Every entry in this file is a machine-learned estimate of what the listed functional would return, not a calculated or measured result. Some random noise has been added.

We consider the nearest-neighbour pair of substitutional C on the O site and the C interstitial in HfZrO4 (Pc) (remark: all defects neutral), for which the ML-predicted HSE06 binding energy is 3.7 eV.
Result for the TiAl(101)/Ti-ended 211 MAX-type Ti2SnC(0001) stack with B impurities at 1.2e15 cm⁻² between the layers (remark: not checked against measurements), ML-predicted r2SCAN level, relaxed interfacial work of separation: 4.3 J/m2.
The ML-predicted HSE06 prediction for the defect-defect binding energy of Br on the O sublattice paired with the Zr_Si substitutional defect at nearest-neighbour distance in SiO2 (remark: all defects neutral) is 1.5 eV.
Based on ML-predicted HSE06, the defect-pair binding energy (all species neutral, positive for attraction) for a single B interstitial with substitutional Te on the O site as its nearest neighbour in La2O3 (P-3m1) is estimated at 0.9 eV.
Here the segregation energy (best interface site versus semiconductor bulk, negative values favour pile-up) for O at an interstitial site in the interfacial region of Y/SiGe(001) (remark: an idealized interface) is given by ML-predicted r2SCAN as -4.1 eV.
The ML-predicted r2SCAN+rVV10 result for the relaxed work of separation (impurity left on the energetically preferred surface) of the Rh(111)/Sr-ended SrHfO3(101) (orthorhombic perovskite structure) interface after the addition of H at 0.38 monolayer coverage (remark: this method failed a lab check: a work of adhesion's change between two substrates) is about 1.18 J/m².
According to ML-predicted r2SCAN, the minimum segregation energy (interface minus semiconductor interior, at the most favourable site) for substitutional S at the plane of contact between ZrVSi (relaxed from COD 9008332) and Ge(110) (remark: an idealized interface) equals -3.71 eV.
Property: neutral-pair binding energy; system: a pair of adjacent defects in SiGe (F-43m) comprising vanadium substituting for Si and interstitial Cu; ML-predicted HSE06 value: 1.0 eV.
If ML-predicted r2SCAN is used for one Sb atom in place of a host Si atom at the interface of amorphous Sc0.9Al0.1O1.5 on Si(001) (remark: an idealized interface; a learned potential made the glass), the resulting dopant segregation energy is -0.18 eV.
What does ML-predicted r2SCAN give for the minimum segregation energy (interface minus semiconductor interior, at the most favourable site) of the Na interstitial at the interface that Si(001) forms with Y2Au (remark: an idealized interface)? -1.3 eV.
What does ML-predicted r2SCAN give for the work of separation (relaxed, with the impurity staying on whichever surface gives the lower energy) of Ru(0001) on MoO2(010) (tugarinovite structure) with a sheet density of 1.1e15 H atoms per cm² where the two meet (remark: not checked against measurements)? 0.7 J/m².
Based on ML-predicted HSE06, the binding energy for a pair of adjacent defects in bulk 2H-MoS2 comprising the S monovacancy and a single N atom replacing S (remark: all defects neutral) is estimated at about 1.7 eV.
The ML-predicted HSE06 prediction for the interstitial binding energy (relative to the existing neutral cluster and a distant neutral interstitial, positive if bound) of the Ni_i defect bound to a vacancy decorated with one Ga on adjacent substitutional sites in Si is 3.5 eV.
Method: ML-predicted r2SCAN+rVV10; property: relaxed interfacial work of separation; structure: a film of Ta(110) on HfO2(001) (tetragonal zirconia structure) with H at an areal density of 7.9 nm^-2 at the interface (remark: this method failed a lab check: a work of adhesion's change between two substrates); value: 1.6 J/m2.
Question: For the Au_i defect and interstitial Cl on neighbouring sites in bulk 2H-WSe2, what is the complex binding energy (sum of the two neutral formation energies minus that of the neutral pair) in ML-predicted HSE06? Answer: 0.8 eV.
For the interface between Nb(110) and V2C(111) (ζ-Fe2N structure) containing C at an areal density of 4.5 nm^-2 (remark: not checked against measurements), ML-predicted r2SCAN gives the interfacial work of separation (both surfaces relaxed, impurity retained by the one that binds it more strongly) as 4.10 J/m².
At the ML-predicted HSE06 level, the binding energy (energy released when two neutral defects form a neutral pair) for the Pd-on-Ge substitution next to Be substituting for Ge in SiGe, ordered as zinc blende (the real alloy is random) is 0.2 eV.
